# Approximate values from a learned model for known or invented materials (not simulated directly)

| Crystal | Space group | Case | Theory | Remark | Result |
|---|---|---|---|---|---|
| Cu15 Na1 O64 Sr39 Th1 | P1 | - | ML-r2SCAN+U | - | B_0 102 GPa |
| Bi4 Ni4 Ti2 Zr1 | I4̄2m | - | ML-r2SCAN | - | effective mass of electrons 1.00 m_e |
| interface of K₀.₅Ag₀.₅SbO₃ with NaTaO₃ grown on SrHf₀.₅Sn₀.₅O₃(001) | - | - | an ML model of a dielectric-dependent hybrid + spin-orbit coupling | this method failed a lab check | ΔE_v (first layer relative to the second layer) 0.44 eV |
| Al2 Te5 | C2/m | N substitutional on Te | ML-r2SCAN+rVV10 with HSE06 band edges | further charges may be stable | (0/−1) CTL above the VBM 0.05 eV |
| β-AlGaO3/β-Al0.75Ga1.25O3 on β-In0.25Ga1.75O3(−201) | - | - | an ML model of a dielectric-dependent hybrid + spin-orbit coupling | this method failed a lab check | ΔE_c (second layer relative to the first layer) -0.24 eV |
| La5Ti4RuO18 | R3 | - | ML-r2SCAN | - | effective mass of electrons 6.2 m_e |
| Cu3 Nb1 O4 | P1 | - | ML-r2SCAN+D4 | without LO-TO splitting | maximum zone-center phonon frequency (no LO-TO splitting) 804 cm⁻¹ |
| CuPd(110) on top of Ti-terminated Ti₂SnC(0001) | - | - | ML-r2SCAN+rVV10 | this method failed a lab check | ideal work of separation 4.87 J m-2 |
| film of tetragonal AlGaAs₂(100) [zincblende (110)] on palmierite-type Sr₃V₂O₈(011̄2) | - | - | ML-r2SCAN+rVV10 with HSE06 band edges | - | ΔE_v (film relative to the substrate) 3.91 eV |
| Bi1 Se3 Y1 | R3m | - | ML-HSE06+D3 | - | heat of formation -1.24 eV atom⁻¹ |
| amorphous Zn65W21Ge14 oxide | - | - | ML-r2SCAN+rVV10 | a learned potential made the glass | E 68 GPa |
| amorphous 95.8GeO₂-4.2Al₂O₃ (mol%) | - | - | ML-r2SCAN | a learned potential made the glass | predicted E_gap (incl. tail states) 3.75 eV |
| amorphous Hf₀.₆₅Al₀.₃₁Si₀.₀₄O₀.₇₃₈N₀.₇₃₈ | - | - | ML-r2SCAN+rVV10 | a learned potential made the glass | density ρ 8.11 g/cm^3 |
| Nb(110) on top of Cu₂O(111) | - | - | ML-r2SCAN+rVV10 with HSE06 band edges | - | electron Schottky barrier 0.91 eV |
| interface of NaNbO₃ with SrTiO₃ grown on NaTaO₃(001) | - | - | an ML model of a dielectric-dependent hybrid + spin-orbit coupling | this method failed a lab check | ΔE_c (second layer relative to the first layer) 0.38 eV |
| Ba2 Hf2 O12 Si3 | P2₁3 | (110)-oriented surface | ML-r2SCAN | - | VBM depth below vacuum 6.01 eV |
| amorphous Ge₂₆Ga₅S₃₆Te₃₃ | - | - | ML-r2SCAN | a learned potential made the glass | static dielectric constant ε_0 14.3 |
| Hf | P6₃/mmc | dilute Si dopant | ML-r2SCAN | - | heat of solution ΔH_sol from the pure element -0.59 eV |
| Pbam PbZrO3(011) on P63/mmc MoS2(0001) | - | - | ML-r2SCAN+rVV10 | this method failed a lab check | ideal work of separation 0.32 J m-2 |
| Gd3 La1 S6 | P2₁/m | - | ML-HSEsol | - | static dielectric constant 15.6 |
| Hg1 Mg1 O4 Pt1 | Imma | T = 300 K | ML-r2SCAN | - | isotopically pure lattice thermal conductivity 6.4 W/m·K |
| amorphous SiO2/HfO2 with an oxide layer of 75% B and 25% Y | - | - | ML-r2SCAN | a learned potential made the glass; this method failed a lab check; the HfO2 is largely crystalline | V_th shift -0.229 V |
| Ti4RhPt3 | P213 | - | ML-r2SCAN | - | B_0 202 GPa |
| I4/mmm VNi3(001) on I4/mmm PbF4(001) | - | - | ML-r2SCAN+rVV10 with HSE06 band edges | this method failed a lab check | electron Schottky barrier -0.14 eV |